Properties predicted by machine learning for known or invented materials (not calculations):

formula	symmetry	system	theory	result
TaNbFe₂Sb₂	No. 6	temperature: 300	ML-r²SCAN+rVV10	mean lattice thermal conductivity with one isotope of each element at 300 K by the Boltzmann equation in r2SCAN 22.5 W/(m K)
Ta₂₄MnRh₂	No. 123	(113) facet	ML-r²SCAN+rVV10	surface energy 3.10 J/m2
RhGe/3C-SiC(001) contact	-	-	ML-r²SCAN	interface energy 1.24 J/m²
CaMnSe₂	No. 156	-	ML-r²SCAN	bulk modulus 46.1 GPa